Formula & Space group & System & Functional & Remark & Result \\
\hline
HfSc$_5$InCN$_4$ & R3m & - & ML-DFT (r2SCAN) & - & shear modulus 116 GPa \\
amorphous Al46Si46Y8 oxynitride with 15% N & - & - & ML-DFT (r2SCAN) & a learned potential made the glass & estimated gap with tail states 3.7 eV \\
ZrS$_2$ & R-3m & Nb-for-Zr substitution (NbZr) & ML-r2SCAN+rVV10 with HSE06 band edges & further charges may be stable & transition level above valence band (0/-1) 1.5 eV \\
BiTi8O6 & P2/m & - & ML-DFT (r2SCAN) & - & estimated band gap 0.0 eV \\
Fm-3m Al(110) on Pnna GeAsSe(001) & - & - & ML-r2SCAN+rVV10 & this method failed a lab check & work of separation 0.6 J/m² \\
Er$_3$Ga$_5$O$_{12}$ & Ia-3d & - & ML-DFT (r2SCAN) & 4f levels left out & estimated band gap 4.2 eV \\
Al3Sc(111) on Sr-ended SrHfO3(010) (orthorhombic perovskite structure) & - & - & ML-r2SCAN+rVV10 with HSE06 band edges & - & electron barrier 1.6 eV \\
Ag$_2$Zr$_5$N$_3$ & R-3m & (01-15) surface & ML-DFT (r2SCAN) & - & work function 3.4 eV \\
Al0.8125Ga0.1875Sb/In0.25Al0.75As0.8125Sb0.1875 on AlSb(001) & - & - & ML-HSE06+SOC & this method failed a lab check & electron barrier from the first layer into the second -0.5 eV \\
MnBe$_2$Cu$_6$Si$_2$S$_5$ & Pm-3m & - & ML-DFT (r2SCAN) & - & plasma frequency 1.9 eV \\
double-layer TaNi$_2$S$_2$ & - & - & ML-r2SCAN+rVV10 & this method failed a lab check & work of separation 0.38 J/m² \\
Ti29.6Al4.4O65.9 glass & - & - & ML-r2SCAN+rVV10 & a learned potential made the glass & Young's modulus 129 GPa \\